Formula	Method	Remark	Schottky barrier to the conduction band [eV]
VTc (110) (Pm3̄m)/GaSb (110) (F4̄3m) interface, fit 2	ML-r²SCAN+rVV10 with HSE06 band edges	this method failed a lab check	0.27
P63/mmc ZrNi3(10-10) on I-42d CdGeAs2(110)	ML-r²SCAN+rVV10 with HSE06 band edges	this method failed a lab check	-0.01
VIr₃ (110) (Pm3̄m)/Mg₃Nb₆O₁₁ (112̄0) (P3̄m1) interface	ML-r²SCAN+rVV10 with HSE06 band edges	this method failed a lab check	0.63
P21/m Ir4Si5(001) on Ima2 Ca2Ga2O5(110)	ML-r²SCAN+rVV10 with HSE06 band edges	this method failed a lab check	0.84
Ta₂C (0001) (P3̄m1)/B₆O (011̄2) (R3̄m) interface	ML-r²SCAN+rVV10 with HSE06 band edges	this method failed a lab check	0.94
Pt₂Si (100) (I4/mmm)/AgSbN₂ (110) (I4̄2d) interface	ML-r²SCAN+rVV10 with HSE06 band edges	this method failed a lab check	-0.25
Ta₂AlC (0001) (P6₃/mmc)/BaTe₃ (001) (P4̄2₁m) interface	ML-r²SCAN+rVV10 with HSE06 band edges	this method failed a lab check	0.53
CrB (111) (Cmcm)/InP (110) (F4̄3m) interface	ML-r²SCAN+rVV10 with HSE06 band edges	this method failed a lab check	0.05
FeCo (110) (Pm3̄m)/SnO₂ (100) (P4₂/mnm) interface, fit 2	ML-r²SCAN+rVV10 with HSE06 band edges	this method failed a lab check	-0.27
WSi₂ (001) (I4/mmm)/PbZrO₃ (001) (Pbam) interface	ML-r²SCAN+rVV10 with HSE06 band edges	this method failed a lab check	0.52
Co₂FeAl (111) (Fm3̄m)/GeSe (100) (Pnma) interface	ML-r²SCAN+rVV10 with HSE06 band edges	this method failed a lab check	0.37
TaRu (101) (P4/mmm)/Sb₂S₃ (100) (Pnma) interface	ML-r²SCAN+rVV10 with HSE06 band edges	this method failed a lab check	0.78
Pt₂Si₃ (101̄0) (P6₃/mmc)/K₂HgO₂ (001) (I4/mmm) interface	ML-r²SCAN+rVV10 with HSE06 band edges	this method failed a lab check	2.45
P63/mmc Ti2AlC(0001) on Cmcm BaPdS2(110)	ML-r²SCAN+rVV10 with HSE06 band edges	this method failed a lab check	0.08
TiTe₂ (0001) (P3̄m1)/MgSiAs₂ (101) (I4̄2d) interface	ML-r²SCAN+rVV10 with HSE06 band edges	this method failed a lab check	1.31
HoHg (110) (Pm3̄m)/BiF₃ (010) (Pnma) interface	ML-r²SCAN+rVV10 with HSE06 band edges	this method failed a lab check; 4f levels left out	1.30
TaN (101̄1) (P6̄2m)/ZrO₂ (001) (P4₂/nmc) interface	ML-r²SCAN+rVV10 with HSE06 band edges	this method failed a lab check	1.15
LaCd (110) (Pm3̄m)/Si₃Ge (110) (P4̄m2) [diamond structure (100)] interface, fit 4	ML-r²SCAN+rVV10 with HSE06 band edges	this method failed a lab check	0.33
Pd (100) (Fm3̄m)/HfSiO₄ (101) (I4₁/amd) interface	ML-r²SCAN+rVV10 with HSE06 band edges	this method failed a lab check	4.41
Nb₃Ge (100) (Pm3̄n)/AlSb (110) (F4̄3m) interface	ML-r²SCAN+rVV10 with HSE06 band edges	this method failed a lab check	0.93
Ni₃Sn₄ (001) (C2/m)/InVO₄ (011) (Cmcm) interface	ML-r²SCAN+rVV10 with HSE06 band edges	this method failed a lab check	1.23
WN (101̄2) (P6̄m2)/Ca₂PI (0001) (R3̄m) interface	ML-r²SCAN+rVV10 with HSE06 band edges	this method failed a lab check	1.10
Au (111) (Fm3̄m)/BaAu₂P₄ (011) (Fddd) interface	ML-r²SCAN+rVV10 with HSE06 band edges	this method failed a lab check	0.53
PdHg (101) (P4/mmm)/InSb (110) (F4̄3m) interface	ML-r²SCAN+rVV10 with HSE06 band edges	this method failed a lab check	-0.21